{"compound": "cubic Co2MnGa(100) grown on tetragonal thorium oxytelluride (001)", "method": "ML-r2SCAN+rVV10", "remark": "this method failed a lab check", "work of separation [J/m^2]": 1.65}
{"compound": "trigonal silicon nitride (10-10) grown on hexagonal molybdenum ditelluride (0001)", "method": "ML-r2SCAN+rVV10", "remark": "this method failed a lab check", "work of separation [J/m^2]": 0.58}
{"compound": "cubic cesium bromide (110) grown on cubic calcium sulfide (100)", "method": "ML-r2SCAN+rVV10", "remark": "this method failed a lab check", "work of separation [J/m^2]": 0.33}
{"compound": "orthorhombic OsAs2(010) grown on rhombohedral bismuth selenide (0001)", "method": "ML-r2SCAN+rVV10", "remark": "this method failed a lab check", "work of separation [J/m^2]": 0.40}
{"compound": "cubic boron phosphide (100) grown on trigonal BaMg2P2(0001)", "method": "ML-r2SCAN+rVV10", "remark": "this method failed a lab check", "work of separation [J/m^2]": 1.74}
{"compound": "P-421m AgYTe2(001) on P2/c GdTaO4(010)", "method": "ML-r2SCAN+rVV10", "remark": "this method failed a lab check", "work of separation [J/m^2]": 0.60}
{"compound": "trigonal calcium magnesium nitride (0001) grown on tetragonal CoPt(001)", "method": "ML-r2SCAN+rVV10", "remark": "this method failed a lab check", "work of separation [J/m^2]": 1.81}
{"compound": "Fm-3m Na2Te(110) on Fd-3m C(111)", "method": "ML-r2SCAN+rVV10", "remark": "this method failed a lab check", "work of separation [J/m^2]": 1.58}
{"compound": "cubic MgSe2(100) grown on cubic scandium oxide (100)", "method": "ML-r2SCAN+rVV10", "remark": "this method failed a lab check", "work of separation [J/m^2]": 1.14}
{"compound": "orthorhombic Ta5B6(010) grown on monoclinic strontium dialuminate (100)", "method": "ML-r2SCAN+rVV10", "remark": "this method failed a lab check", "work of separation [J/m^2]": 1.27}
{"compound": "P-3m1 PtTe2(0001) on F-43m ErAuSn(110)", "method": "ML-r2SCAN+rVV10", "remark": "this method failed a lab check", "work of separation [J/m^2]": 1.15}
{"compound": "orthorhombic nickel germanide (101) grown on trigonal silica(10-10)", "method": "ML-r2SCAN+rVV10", "remark": "this method failed a lab check", "work of separation [J/m^2]": 2.05}
{"compound": "cubic lead telluride (111) grown on trigonal Ge2As2Te5(0001)", "method": "ML-r2SCAN+rVV10", "remark": "this method failed a lab check", "work of separation [J/m^2]": 0.35}
{"compound": "P63/mmc Nd(0001) on R3m InSe(0001)", "method": "ML-r2SCAN+rVV10", "remark": "this method failed a lab check", "work of separation [J/m^2]": 1.95}
{"compound": "cubic calcium(100) grown on tetragonal lanthanum copper oxysulfide (102)", "method": "ML-r2SCAN+rVV10", "remark": "this method failed a lab check", "work of separation [J/m^2]": 1.27}
{"compound": "cubic strontium fluoride (110) grown on cubic barium stannate (100)", "method": "ML-r2SCAN+rVV10", "remark": "this method failed a lab check", "work of separation [J/m^2]": 1.10}